an ML model of the study of a defect (r2SCAN, against HSE06's band edges) gives interstitial F in Al2TeO6 (P321) (remark: further charges may be stable) a defect formation energy E_f (EF at midgap, most favorable chemical potentials) of 5.4 eV.
an ML model of the study of a defect (r2SCAN, against HSE06's band edges) gives interstitial H in Be3WN4 (Pmn21) (remark: further charges may be stable) a defect formation energy E_f (EF at midgap, most favorable chemical potentials) of 1.5 eV.
ML-r2SCAN with HSE06 band edges predicts that C on O's site in SrCa2O3 (P-3m1) (in the growth that favours it most) (remark: further charges may be stable) has an E_form (EF at midgap) of 3.3 eV.
ML-r2SCAN+rVV10 with HSE06 band edges predicts that antimony-site magnesium (MgSb) in GaSi₂Sb (Cc, #9) (in the growth limit that most favours this defect) (remark: further charges may be stable) has an E_form (EF at midgap) of 1.8 eV.
ML-r2SCAN with HSE06 band edges predicts that K vacancy in K8Bi2Po (Immm) (in the growth that favours it most) (remark: further charges may be stable) has an E_form (EF at midgap) of 0.4 eV.
ML-r2SCAN+rVV10 with HSE06 band edges gives cadmium-site aluminum (AlCd) in ordered CdTe₀.₂₅S₀.₇₅ (Pmm2, #25) (in the growth limit that most favours this defect) (remark: further charges may be stable) an E_form (EF at midgap) of -0.2 eV.
ML-r2SCAN with HSE06 band edges predicts that platinum-site strontium (SrPt) in GaPtBr₄ (P4̄2c, #112) (in the growth limit that most favours this defect) (remark: further charges may be stable) has an E_form (EF at midgap) of 1.5 eV.
an ML model of the study of a defect (r2SCAN, against HSE06's band edges) predicts that titanium-site iron (FeTi) in TiSc₂O₅ (Cmc2₁, #36) (remark: further charges may be stable) has a defect formation energy E_f (EF at midgap, most favorable chemical potentials) of 0.8 eV.
ML-r2SCAN with HSE06 band edges predicts that Ag on Al's site in AlN (P63mc) (in the growth that favours it most) (remark: further charges may be stable) has an E_form (EF at midgap) of 5.3 eV.
ML-r2SCAN with HSE06 band edges gives an antimony vacancy (VSb) in KCsSb (R3̄m, #166) (in the growth limit that most favours this defect) (remark: further charges may be stable) an E_form (EF at midgap) of 0.5 eV.
ML-r2SCAN with HSE06 band edges gives interstitial H in LuYMgS4 (Imma) (in the growth that favours it most) (remark: further charges may be stable) an E_form (EF at midgap) of 1.3 eV.
ML-r2SCAN with HSE06 band edges predicts that germanium-site arsenic (AsGe) in ordered BeGe₀.₅Si₀.₅P₂ (I4̄, #82) (in the growth limit that most favours this defect) (remark: further charges may be stable) has an E_form (EF at midgap) of 0.8 eV.
ML-r2SCAN with HSE06 band edges predicts that a titanium-on-scandium antisite defect (TiSc) in Ti₃Sc₆Sr₃Ba₂O₂₁ (R3, #146) (in the growth limit that most favours this defect) (remark: further charges may be stable) has an E_form (EF at midgap) of -1.5 eV.
ML-r2SCAN with HSE06 band edges gives interstitial carbon (Cᵢ) in m-MgB₁₂C₂ (in the growth limit that most favours this defect) (remark: further charges may be stable) an E_form (EF at midgap) of 4.3 eV.
an ML model of the study of a defect (r2SCAN+rVV10, against HSE06's band edges) gives interstitial H in Ge2TeO (Pm) (remark: further charges may be stable) a defect formation energy E_f (EF at midgap, most favorable chemical potentials) of 1.1 eV.
ML-r2SCAN with HSE06 band edges predicts that lanthanum-site holmium (HoLa) in La₂O₂Se (P3̄m1, #164) (in the growth limit that most favours this defect) (remark: further charges may be stable) has an E_form (EF at midgap) of 0.2 eV.
ML-r2SCAN with HSE06 band edges predicts that interstitial indium (Inᵢ) in TaInO₄ (I4₁/amd, #141) (in the growth limit that most favours this defect) (remark: further charges may be stable) has an E_form (EF at midgap) of 0.6 eV.
an ML model of the study of a defect (r2SCAN, against HSE06's band edges, with one trapped carrier's self-interaction removed) gives the copper interstitial (Cuᵢ) in Cr₂Zn₃O₉ (P2₁/m, #11) (remark: further charges may be stable) a defect formation energy E_f (EF at midgap, most favorable chemical potentials) of 0.6 eV.
ML-r2SCAN+rVV10 with HSE06 band edges gives selenium-site nitrogen (NSe) in HfSe₃ (P2₁/m, #11) (in the growth limit that most favours this defect) (remark: further charges may be stable) an E_form (EF at midgap) of 2.7 eV.
ML-r2SCAN+rVV10 with HSE06 band edges predicts that Si on V's site in BaV12S16 (Cm) (in the growth that favours it most) (remark: further charges may be stable) has an E_form (EF at midgap) of 1.0 eV.
ML-r2SCAN with HSE06 band edges predicts that interstitial hydrogen (Hᵢ) in C₇H₅CaNO₅ (P2₁/c, #14) (in the growth limit that most favours this defect) (remark: further charges may be stable) has an E_form (EF at midgap) of 1.1 eV.
ML-r2SCAN with HSE06 band edges predicts that Cl on S's site in CaB4S7 (Pmn21) (in the growth that favours it most) (remark: further charges may be stable) has an E_form (EF at midgap) of 1.8 eV.
an ML model of the study of a defect (r2SCAN+rVV10, against HSE06's band edges) predicts that cadmium-site molybdenum (MoCd) in Cd₃Te₂S (Cc, #9) (remark: further charges may be stable) has a defect formation energy E_f (EF at midgap, most favorable chemical potentials) of 2.6 eV.
ML-r2SCAN with HSE06 band edges gives the boron interstitial (Bᵢ) in BaGe₂O₅ (Cmce, #64) (in the growth limit that most favours this defect) (remark: further charges may be stable) an E_form (EF at midgap) of 0.7 eV.